These calculated values have been blurred a little, so none is exact.

Property: energy barrier for three-dimensional migration; system: Ca diffusing interstitially in Si (Fd-3m, diamond-cubic, charge state +2); approximate HSE06 value: about 1.38 eV.
Approximate r²SCAN | Zr diffusing interstitially in ZnGaInO4 (P2/m, ordered crystalline, charge state +4) (remark: In r2SCAN a form with the displaced host atom further from the guest, or the host further rearranged, lies up to 0.9 eV below the lowest compact form) | migration energy barrier along the [0 1 0] direction | 1.6 eV
Estimated energy barrier for three-dimensional migration for H diffusing interstitially in SiGe (F-43m, ordered zinc-blende, charge state -1) (approximate HSE06): about 1.21 eV.
For Ca diffusing interstitially in Sc2O3 (Ia-3, bixbyite, charge state +2), approximate HSE06 gives the energy barrier for three-dimensional migration as about 2.8 eV.
For Ca diffusing interstitially in Y2O3 (Ia-3, bixbyite, charge state +2), approximate r²SCAN gives the energy barrier for three-dimensional migration as about 1.35 eV.
As for N migration by the interstitial mechanism in GaSb (F-43m, zinc-blende, charge 0, unpaired electrons: 1) (remark: The search reached its limit of time before it had tried every likely hop, so a lower path is likelier than usual; The final single points moved r2SCAN's barrier by +0.23 eV, so it depends on the k-points, or on which electronic state a run finds), the energy barrier for three-dimensional migration with approximate r²SCAN comes out at about 0.4 eV.
The value we adopt for the approximate r²SCAN energy barrier for three-dimensional migration of Mg migration by the vacancy mechanism in Pt (Fm-3m, fcc, on Pt's site, paired with a vacancy of Pt) is about 1.5 eV.
The energy barrier for three-dimensional migration for diffusion of B-site Fe via B vacancies in BAs (F-43m, zinc-blende, charge state -3, unpaired electrons: 1) (remark: If the spin changes on the way, to 3 unpaired electrons, the barrier in r2SCAN could be as low as 2.51 eV; In HSE06 the form with 3 unpaired electrons is 0.38 eV lower, and its own barrier is 2.86 eV; In r2SCAN, in the smaller cell, this record's own spin lies at only 2.30 eV at the highest saddle of the path with 3 unpaired electrons), according to approximate HSE06, is about 3.2 eV.
Approximate HSE06 puts the migration energy barrier along the [0 1 0] direction for Ge diffusing interstitially in Ga2O3 (C2/m, β-phase, charge state +2) at about 1.29 eV.
In the approximate HSE06 description of Ni migration by the interstitial mechanism in Al2O3 (C2/m, θ-phase, charge 0), the migration energy barrier along the [0 1 0] direction is about 0.55 eV.
Applied to Mn diffusing interstitially in GaN (P63mc, wurtzite, charge state +2, unpaired electrons: 5), approximate r²SCAN gives the migration barrier in the (0 0 1) plane as about 1.6 eV.
For reference, the approximate r²SCAN energy barrier for three-dimensional migration for Ag migration by the interstitial mechanism in GaSb (F-43m, zinc-blende, charge +1) is about 0.41 eV.
Within the approximate r²SCAN approximation, the energy barrier for three-dimensional migration for Al diffusing interstitially in CdTe (F-43m, zinc-blende, charge state +1) takes the value about 0.8 eV.
The energy barrier for three-dimensional migration that approximate HSE06 assigns to He diffusing interstitially in ZnTe (F-43m, zinc-blende, charge state 0) is about 0.7 eV.
Density functional theory with approximate HSE06 puts the energy barrier for three-dimensional migration for La diffusing interstitially in Si (Fd-3m, diamond-cubic, charge state +3) (remark: At the highest saddle the closed shell isn't the lowest electronic state; If the spin changes on the way, to 2 unpaired electrons, the barrier in r2SCAN could be as low as 0.94 eV; If the spin changes on the way, to 2 unpaired electrons, the barrier in HSE06 could be as low as 1.17 eV) at 1.6 eV.
The approximate r²SCAN number for the energy barrier for three-dimensional migration of Zn diffusing interstitially in SiC (F-43m, 3C, charge state +2) is about 1.87 eV.
For reference, the approximate r²SCAN energy barrier for three-dimensional migration for diffusion of Ir-site Ta via Ir vacancies in Ir (Fm-3m, fcc) is about 2.9 eV.
For Ni migration by the interstitial mechanism in CdTe (F-43m, zinc-blende, charge +1, unpaired electrons: 1) (remark: The search reached its limit of time before it had tried every likely hop, so a lower path is likelier than usual), we find the approximate r²SCAN energy barrier for three-dimensional migration to be 0.15 eV.
